Compound & Theory & Interfacial separation [angstrom] \\
\hline
TiN(001) on LaPO4(010) (monazite structure) & ML-r2SCAN+rVV10 & 2.05 \\
Bi(0001)/BaO-terminated BaZrO3(001) (cubic perovskite type) stack & ML-r2SCAN+rVV10 & 3.31 \\
Sn(100)/ScPO4(100) (zircon type) stack & ML-r2SCAN+rVV10 & 2.53 \\
Sb(0001) on MoN(10−10) (δ-MoN structure) & ML-r2SCAN+rVV10 & 2.22 \\
Ag(001)/WO2(100) (tugarinovite type) stack & ML-r2SCAN+rVV10 & 2.06 \\
Cu3Au(111) on NiGe(210) (MnP structure) & ML-r2SCAN+rVV10 & 1.69 \\
Pd(111)/N-terminated Ta2N(−12−11) (ε-Fe2N type) stack & ML-r2SCAN+rVV10 & 1.45 \\
Cu(111)/YF3(010) (β-YF3 type) stack & ML-r2SCAN+rVV10 & 2.45 \\